Estimated by a model fitted to DFT

At the ML-HSE06 level, Li replacing a Zn atom paired with an Y_In substitution in crystalline InGaZnO4, with Ga and Zn ordered in rows shows a complex binding energy for total charge +1 of 0.12 eV.
At the ML-predicted r2SCAN level, the +3 state of Cl on the N site paired with a N vacancy in GaN (wurtzite) shows a diffusion barrier of 3.93 eV.
At the surrogate HSE06 level, a single Si atom replacing O adjacent to Y on the Zn sublattice in wurtzite ZnO shows a binding energy evaluated at mid-gap of 0.03 eV.
According to ML-predicted HSE06, Ta replacing a Zr atom next to an extra, interstitial Na atom in monoclinic ZrO2 has a binding energy in the neutral charge state of 0.33 eV.
At the ML-r2SCAN level, the Cl_O-V_O pair [+1] in rutile TiO2 shows an activation energy for migration of 2.22 eV.
According to ML-estimated r2SCAN, H_i(+1) in SiO2 (space group P3221) (α-quartz) has a migration barrier of 0.51 eV.
At the ML-estimated r2SCAN level, the Re_Sc–V_Sc complex in the -3 charge state in bixbyite Sc2O3 shows a diffusion barrier of 2.92 eV.
According to ML-predicted HSE06, one As atom in place of a host Si atom and the Mg-on-Si substitution on neighbouring sites in 4H-SiC (space group P63mc) has an association energy for As_Si(+1) + Mg_Si(-2) → As_Si–Mg_Si(-1) of 0.9 eV.
According to ML-HSE06, the 1NN complex of an interstitial Na atom with interstitial Na in c-Si (remark: shallow levels aren't counted) has a transition level for +2/0 relative to the VBM of 0.98 eV.
According to ML-predicted HSE06, a complex of substitutional K on the Al site and one B atom in place of a host Al atom at nearest-neighbour separation in zinc-blende AlAs has a binding energy of the complex formed via B_Al(0) + K_Al(+2) → B_Al–K_Al(+2) of 0.51 eV.
At the ML-estimated HSE06 level, the Ga_Mo-Ga_Mo pair in 2H-MoS2 shows a binding energy of the complex formed via Ga_Mo(-2) + Ga_Mo(-1) → Ga_Mo–Ga_Mo(-3) of -0.31 eV.
At the estimated HSE06 level, the nearest-neighbour pair of a single F atom replacing N and the F_N substitutional defect in cubic BN shows a E_B (neutral) of 1.8 eV.
According to ML-HSE06, the Be-on-Zn substitution and interstitial Co side by side in zinc-blende ZnS has a binding energy in the neutral charge state of 0.35 eV.
According to surrogate HSE06, the K_i defect and Ba substituting for Al on neighbouring sites in theta-Al2O3 has a binding energy (positive if they attract) (Ba_Al(+1) + K_i(+1) → Ba_Al–K_i(+2)) of 0.08 eV.
At the ML-estimated HSE06 level, the Mg_Ga-O_P pair in zinc-blende GaP (remark: shallow levels aren't counted) shows a ε(-1/-2) − E_V of 1.9 eV.
According to ML-HSE06, Zr on Sn's site next to a vacancy of O in rutile SnO2 has a binding energy in the neutral charge state of -0.25 eV.
According to ML-predicted HSE06, Y on Hf's site next to interstitial O in monoclinic HfO2 has a neutral binding energy of 1.08 eV.
At the ML-HSE06 level, substitutional Se on the N site paired with one Al atom in an interstitial position at nearest-neighbour distance in wurtzite AlN (space group P63mc) shows a binding energy (positive if they attract) (Se_N(+1) + Al_i(-1) → Se_N–Al_i(0)) of 1.37 eV.
According to ML-estimated HSE06, the Si_As-C_i complex in zinc-blende GaAs has a binding energy (positive if they attract) (Si_As(-1) + C_i(0) → Si_As–C_i(-1)) of 0.58 eV.
According to ML-predicted HSE06, the nearest-neighbour pair of As substituting for O and the Cd_La substitutional defect in hexagonal La2O3 has a neutral complex dissociation energy of 2.91 eV.
According to ML-estimated HSE06, C on the N site paired with a C_Si substitution in β-Si3N4 has a binding energy (positive if they attract) (C_N(-1) + C_Si(0) → C_N–C_Si(-1)) of 1.34 eV.
According to ML-HSE06, a nearest-neighbor pair of a Be_i interstitial and substitutional O on the C sublattice in diamond (remark: shallow levels aren't counted) has a CBM-referenced depth of ε(+1/0) of 3.2 eV.
According to estimated r2SCAN, Cr_int carrying total charge +1 in CdTe (zinc-blende) has a migration barrier of 0.48 eV.
At the ML-predicted HSE06 level, the Ti_Ge substitutional defect and an extra Fe atom between lattice sites side by side in alpha-quartz GeO2 shows a binding energy (positive if they attract) (Ti_Ge(0) + Fe_i(+2) → Ti_Ge–Fe_i(+2)) of 0.26 eV.
According to ML-HSE06, the C interstitial immediately neighbouring substitutional Ta on the In site in bixbyite In2O3 has a binding energy associated with Ta_In(+2) + C_i(0) → Ta_In–C_i(+2) of 0.53 eV.
According to estimated HSE06, Li on interstitial sites in charge state +1 in WS2 (space group P63/mmc) (bulk 2H) has a migration energy of 0.53 eV.
According to ML-estimated HSE06, the Ga_O-P_O complex in beta-Ga2O3 (space group C2/m) (remark: shallow levels aren't counted) has a 0/-1 level relative to the VBM of 3.7 eV.
According to estimated HSE06, Sr replacing a Hf atom beside a Re_Zr substitution in Hf0.5Zr0.5O2 in hafnia's polar orthorhombic form, with Hf and Zr in alternate (001) planes has a binding energy of the 0 complex of 0.9 eV.
According to surrogate HSE06, Nb on Sn's site next to interstitial Mn in alpha-SnO has a fixed-charge binding energy for Nb_Sn(+1) + Mn_i(+2) → Nb_Sn–Mn_i(+3) of -0.33 eV.
According to ML-HSE06, a nearest-neighbor pair of a Cl_i interstitial and a P atom occupying a Mg site in rock-salt MgO has a binding energy for P_Mg(+1) + Cl_i(+1) → P_Mg–Cl_i(+2) of 1.56 eV.
At the ML-estimated HSE06 level, Ca on In's site next to a vacancy of P in zinc-blende InP shows an association energy for Ca_In(-1) + v_P(+3) → Ca_In–v_P(+2) of 1.17 eV.
According to ML-estimated r2SCAN, the Ta_B–V_B complex, q = -3 in BAs (zinc-blende) has a migration barrier of 3.66 eV.